Estimates, from a fitted model

ML-estimated highest optical phonon frequency [cm⁻¹]
PrY12AgGe10 is 239
BrO4Sb2Tm (P4/mmm) is 587
In2.7Tl0.3Al5O12 is 818
Ag3Nb2S19V5 is 466
Co3Cu2Hg3O14Y4 is 682
LiAg4W2B3O13 is 1383
Bi0.14Sb1.86Te3 (R-3m) is 162
Ag2CdGa2Se7Sn is 268